ML estimates.

We ran ML-r2SCAN+rVV10 on a-Si0.83La0.13Zr0.04O0.56N0.92 (remark: a learned potential made the glass) and found that its Young's modulus is 154 GPa.

We ran ML-r2SCAN+rVV10 on amorphous Si52H37N11 at 2.243 g/cm³ (remark: a learned potential made the glass) and found that its Young's modulus is 94 GPa.